Output of a DFT surrogate for possibly hypothetical materials (not simulated directly):

We ran ML-BEEF-vdW, on RPBE's structures on the RbCeHgO$_3$ (100) surface [Imm2] and found that its BEEF-vdW adsorption energy of CO is -0.4 eV.
We ran ML-RPBE on the Sr$_2$InSnN (12-1) surface [P2$_1$/m] and found that its DFT-RPBE CO adsorption energy is -0.8 eV.
We ran an ML model of the study of adsorption in HSE06 (starting from r2SCAN's structures) on the Pr$_{12}$Bi$_8$As$_4$PtC$_4$ (101) surface [P4/mmm] and found that its HSE06 adsorption energy of CO is -1.2 eV.
We ran ML-RPBE on the Mn$_2$Al$_6$Si$_3$As$_2$O$_{11}$ (001) surface [C2/c] and found that its E$_{ad}$ of N using RPBE is 0.3 eV.
When the ordered LaMg$_{0.75}$Zn$_{0.25}$ (001) surface [P4/mmm] is calculated with ML-RPBE, the E$_{ad}$ of N using RPBE is -2.2 eV.
We ran ML-RPBE on the (001) surface of YFe9Si4 [I4/mcm] and found that its E$_{ad}$ of H using RPBE is -0.5 eV.
We ran ML-r2SCAN meta-GGA on the AlVNi$_{31}$Ge$_9$Os (0001) surface [P31m] and found that its adsorption energy E$_{ads}$ of F at the r2SCAN level is -0.7 eV.
When the Lu$_2$S$_2$Sn (201) surface [Cm] is calculated with ML-r2SCAN meta-GGA, the adsorption energy E$_{ads}$ of H at the r2SCAN level is -0.2 eV.
We ran ML-RPBE on the Sc$_{10}$Al$_3$Cu$_{15}$Te$_{15}$ (0001) surface [P3m1] and found that its DFT-RPBE OH adsorption energy is -0.7 eV.
We ran ML-RPBE on the Sr$_2$Mg$_2$CuAs$_3$ (30-31) surface [P6$_3$/mmc] and found that its E$_{ad}$ of H using RPBE is 0.4 eV.
When the (10-1) surface of Nb4VS4 [C2/m] is calculated with ML-r2SCAN meta-GGA, the adsorption energy E$_{ads}$ of H at the r2SCAN level is 0.0 eV.
We ran ML-RPBE on the Ca$_5$Hg$_3$O (001) surface [P4/mmm] and found that its E$_{ad}$ of N using RPBE is 0.1 eV.
When the ordered Sr$_{0.5}$Ca$_{1.5}$Ge$_{0.5}$Si$_{0.5}$ (10-1) surface [P2$_1$/m] is calculated with an ML model of the study of adsorption in HSE06 (starting from r2SCAN's structures), the S adsorption energy (HSE06) is -2.6 eV.
When the Ag$_2$USn$_2$ (001) surface [P2$_1$/m] is calculated with ML-RPBE, the E$_{ad}$ of H using RPBE is 0.2 eV.
We ran ML-r2SCAN meta-GGA on the IrNi (10-14) surface [R-3m] and found that its adsorption energy E$_{ads}$ of O at the r2SCAN level is 0.0 eV.
When the GeNi$_3$Zn$_2$ (111) surface [C2/m] is calculated with an ML model of the study of adsorption in HSE06+D4 (starting from r2SCAN's structures), the energy of adsorption of hydrogen from D4-corrected HSE06 is -0.7 eV.
We ran ML-r2SCAN meta-GGA on the RuIr$_2$Au$_9$ (1112) surface [I4/mmm] and found that its adsorption energy E$_{ads}$ of H at the r2SCAN level is -0.5 eV.
We ran ML-BEEF-vdW, on RPBE's structures on the Pt$_{27}$Cu$_5$ (111) surface [P4/mmm] and found that its N adsorption energy (BEEF-vdW) is 0.2 eV.
When the DyAlO$_3$ (010) surface [Pnma] is calculated with an ML model of the study of adsorption in HSE06 (starting from r2SCAN's structures), the F adsorption energy (HSE06) is 0.2 eV.
We ran ML-RPBE on the CsIn$_5$AgRhSe$_{10}$ (0001) surface [R-3] and found that its E$_{ad}$ of N using RPBE is 2.5 eV.
When the Y$_2$Fe$_3$Si$_4$ (021) surface [Ibam] is calculated with an ML model of the study of adsorption in HSE06+D4 (starting from r2SCAN's structures), the energy of adsorption of nitrogen from D4-corrected HSE06 is -1.2 eV.
When the ZnGa$_3$SiRu (110) surface [Pbcn] is calculated with ML-r2SCAN meta-GGA, the adsorption energy E$_{ads}$ of H at the r2SCAN level is -0.4 eV.
When the LaMgZnFe$_9$Co$_4$ (131) surface [C2/m] is calculated with ML-RPBE, the DFT-RPBE OH adsorption energy is -1.2 eV.
We ran ML-RPBE on the FeCo$_2$Ge$_2$ (001) surface [Pnma] and found that its E$_{ad}$ of H using RPBE is -0.6 eV.